Machine-learning estimates for materials that may not exist:

* SbPbSeS in P21/c: ML-r2SCAN+rVV10 shear elastic modulus 15.6 GPa
* H4Mg3Nb2O8 in No. 164: ML-r2SCAN+U+rVV10 shear elastic modulus 34.3 GPa
* F2O2TaTl in No. 115: ML-r2SCAN shear elastic modulus 27.5 GPa
* Ni4Zn4As4H in Cm: ML-r2SCAN shear elastic modulus 35.7 GPa
* O4WZn2 in No. 12: ML-r2SCAN+U shear elastic modulus 43.9 GPa
* GeSb2O6 in P312: ML-r2SCAN shear elastic modulus 75 GPa
* BiO6Pd3 in No. 5: ML-r2SCAN shear elastic modulus 48.9 GPa
* Ag2Au3Ba in No. 191: ML-r2SCAN shear elastic modulus 24.0 GPa
* Si6Sn2Sr in No. 160: ML-r2SCAN shear elastic modulus 38.8 GPa
* Ga6Sb8SiZn in No. 216: ML-r2SCAN shear elastic modulus 33.4 GPa
* La6BO6N3 in Cmcm: ML-r2SCAN shear elastic modulus 55 GPa
* Hg6IrLa4Na4Sr in No. 139: ML-r2SCAN+rVV10 shear elastic modulus 15.6 GPa
* KCu4Au4 in Cmmm: ML-r2SCAN+rVV10 shear elastic modulus 27.2 GPa
* Ge5Li2Na3Sb5 in No. 216: ML-r2SCAN+rVV10 shear elastic modulus 18.7 GPa
* Na3W4O12 in Im-3: ML-r2SCAN shear elastic modulus 115 GPa
* HfN4YZr in No. 10: ML-r2SCAN shear elastic modulus 94 GPa
* MgO3Sc2Se2Sn in No. 10: ML-r2SCAN shear elastic modulus 37.6 GPa
* AgCu2Dy2F16Rb3 in No. 2: ML-r2SCAN shear elastic modulus 24.2 GPa
* CuHfRhSn in No. 216: ML-r2SCAN shear elastic modulus 32.6 GPa
* As2LaO2Pd2Th in No. 99: ML-r2SCAN shear elastic modulus 41.7 GPa
* As2Ca4Sb in No. 122: ML-r2SCAN+rVV10 shear elastic modulus 23.1 GPa
* AlMnY in No. 139: ML-r2SCAN shear elastic modulus 46.5 GPa
* Be3FeO4 in No. 71: ML-r2SCAN+U shear elastic modulus 110 GPa
* Au2CuSn in No. 216: ML-r2SCAN shear elastic modulus 12.0 GPa
* Mg2PSe in R3m: ML-r2SCAN+rVV10 shear elastic modulus 33.5 GPa
* S8Sc14Te7V in No. 25: ML-r2SCAN shear elastic modulus 50 GPa
* Mg3SnTe4 in No. 221: ML-r2SCAN+rVV10 shear elastic modulus 30.0 GPa
* F5NOSi in No. 1: ML-r2SCAN+rVV10 shear elastic modulus 10.3 GPa
* Dy6PtCl10 in P-1: ML-r2SCAN+rVV10 shear elastic modulus 16.3 GPa
* Li2RhSb in F-43m: ML-r2SCAN shear elastic modulus 35.2 GPa
* La6PdAl2 in P-62m: ML-r2SCAN shear elastic modulus 16.3 GPa
* Ba2MgN3Sm in No. 123: ML-r2SCAN shear elastic modulus 31.0 GPa